monoclinic KGeSeS in P2_1, No. 4 by ML-r²SCAN+D4 => estimated Eg^dir 2.04 eV
Ca2TeO in R3m by ML-r²SCAN+rVV10 => estimated Eg^dir 2.04 eV
monoclinic Cu2CdSiTe4 in Pc, No. 7 by ML-HSE06 => estimated Eg^dir 1.55 eV
monoclinic scandium digermanate (Sc2Ge2O7) in C2/m, No. 12 by ML-PBE0 => estimated Eg^dir 7.03 eV
NpNbO6 in C2/m by ML-r²SCAN => estimated Eg^dir 1.24 eV
monoclinic Sm2MnSnO6 in P2_1/c, No. 14 by ML-r²SCAN+U+rVV10 (remark: 4f levels left out) => estimated Eg^dir 2.58 eV
Rb2AgInCl6 in P-3m1 by ML-HSE06 => estimated Eg^dir 3.41 eV
orthorhombic Ba2BiScO5 in Cmc2_1, No. 36 by ML-r²SCAN => estimated Eg^dir 2.66 eV
rhombohedral CsTeF6 in R-3m, No. 166 by ML-r²SCAN => estimated Eg^dir 0.98 eV
C11H16Br2O2SiMo in P-1 by ML-HSE06 => estimated Eg^dir 2.90 eV
trigonal BaZnCoF6 in P-31c, No. 163 by ML-r²SCAN+U => estimated Eg^dir 3.99 eV
triclinic Co8Pt(BC4N4)7(CN)4 in P1, No. 1 by ML-HSE06 => estimated Eg^dir 2.33 eV
trigonal CaZrTeS6 in P-31c, No. 163 by ML-HSE06 => estimated Eg^dir 1.72 eV
Fr4SrCdTe4 in I222 by ML-r²SCAN+rVV10 => estimated Eg^dir 2.28 eV
monoclinic MgV3O(SmO4)3 in P2_1, No. 4 by ML-r²SCAN+U (remark: 4f levels left out) => estimated Eg^dir 3.59 eV
monoclinic Tl2CoCl2F2 in C2/m, No. 12 by ML-HSE06 => estimated Eg^dir 4.04 eV
Cs2ZnSnSe4 in I-42m by ML-r²SCAN+rVV10 => estimated Eg^dir 2.27 eV
triclinic C29H35PO6 in P1, No. 1 by ML-HSE06 => estimated Eg^dir 4.52 eV
NiIn2Se4 in I-4 by ML-HSE06 => estimated Eg^dir 1.89 eV
triclinic SnBrF5 in P-1, No. 2 by ML-PBE0 => estimated Eg^dir 5.23 eV
monoclinic Co3Nb(PO4)4 in Pm, No. 6 by ML-r²SCAN+U => estimated Eg^dir 0.76 eV
monoclinic Lu9VCu4TeRhO23 in P2_1, No. 4 by ML-HSE06 => estimated Eg^dir 1.75 eV
LuGd3O6 in P2/c by ML-HSE06 => estimated Eg^dir 5.31 eV
tetragonal Mn23Si8XeO40 in P4, No. 75 by ML-HSE06 => estimated Eg^dir 2.58 eV